Estimates, from a fitted model

For each compound: ML-estimated Debye characteristic temperature [kelvins]; ML-estimated shear modulus [GPa]; ML-estimated melting point [K]
Ti2Zr3Si2N3: 570, 120, 2343
LuRuSb (F-43m): 260, 55, 1916
MoTe1.1Se0.9: 230, 32, 1431
Mg6GeSi4: 510, 44, 1213
LaAsH2I4O15 (No. 4): 250, 18, 776
SmPt2Sn: 230, 45, 1834
Ca3Ta2ZnO9: 430, 70, 2022
Ba3ReS5Br2: 190, 15, 1293
BRhP: 430, 100, 1499
ErCr2SeClO6 (No. 14): 360, 39, 1578
Ca7Ir3: 220, 21, 1189
TlSb2O6: 320, 41, 1424
NdNi2Pd5: 290, 52, 1559
TaGa1.536B0.384: 340, 90, 1579
CaTiC2: 560, 67, 2040
W2GeIr: 270, 100, 2012
Nb8Sn: 250, 47, 2105
Nd3ZrSb5: 240, 39, 1848
Al3Mn0.9Nb0.1: 520, 70, 1407
IrFe2Pt: 300, 90, 1819
Sr2YIrS6: 280, 30, 1569
PtSb1.6Sn0.4: 250, 52, 1317
Al2.72Mo5P0.28: 460, 110, 2025
Zr2B2CoOs5: 390, 150, 2328
LaMg0.8Zn3.2: 270, 29, 1101
In(GaNi)2: 330, 58, 1167
NbPDyCr: 360, 70, 1879
LaAlP: 350, 42, 1846
Ba2MgSb2 (No. 194): 190, 18, 1435
Mo5As2.2Fe0.8: 370, 90, 1734
Ga5Sn2Fe (No. 140): 280, 39, 679
Pr3Bi7Se5S3O7: 230, 33, 1317